A fitted model's guesses for possibly hypothetical materials:

Task: estimate the ML-r²SCAN+rVV10 result for Ti₂PSe₂ (R-3m).
Answer: bulk modulus 52 GPa

Q: What does ML-r²SCAN+D4 give for La₁₆TeSe₇Br₁₆ (R-3m)?
A: The bulk modulus is 24.8 GPa.

Task: estimate the ML-r²SCAN+rVV10 result for Ba₂Pd₃AgSi₄ (P-4m2).
Answer: bulk modulus 87 GPa

Q: What does ML-r²SCAN+rVV10 give for CsTiTa₂S₆ (P6₃/mcm)?
A: The bulk modulus is 38.7 GPa.

Q: What does ML-r2SCAN give for YFeAg₂Sn₂ (Amm2)?
A: The bulk modulus is 81 GPa.

Q: What does ML-r2SCAN give for C₄H₂CoN₂O₅S (P2₁)?
A: The bulk modulus is 32.2 GPa.

Task: estimate the ML-r2SCAN result for Cs₂Ni₃Po₂S₈ (C2/m).
Answer: bulk modulus 27.6 GPa

Task: estimate the ML-r²SCAN+rVV10 result for Pd₂P₂O₇ (P-1).
Answer: bulk modulus 54 GPa